ML estimates for known or invented materials.

Task: estimate the ML-HSE06 + spin-orbit coupling result for the AlGaAs (Al fraction 0.625)/Ge heterojunction, pseudomorphic on GaP(001) (remark: this method failed a lab check).
Answer: valence band offset (first layer relative to the second layer) -1.03 eV

Task: estimate the ML-r2SCAN+rVV10 with HSE06 band edges result for a rhombohedral MoB2(10-14)/SrCu2Se2(100) (Pnma) stack (remark: this method failed a lab check).
Answer: electron Schottky barrier 0.98 eV

Task: estimate the ML-HSE06 + spin-orbit coupling result for the InGaAs (In fraction 0.625)/Al0.1875Ga0.8125P0.0625Sb0.9375 heterojunction, pseudomorphic on In0.3125Ga0.6875As(001) (remark: this method failed a lab check).
Answer: conduction band offset (second layer relative to the first layer) 0.86 eV

Q: What does ML-r2SCAN+rVV10 give for the Nb_Ag + Ag_Nb antisite pair in Cs2AgNbSe4 (cesium silver niobium selenide) (Fddd) (charge: 0)?
A: The E_f (close antisite pair) is 3.06 eV.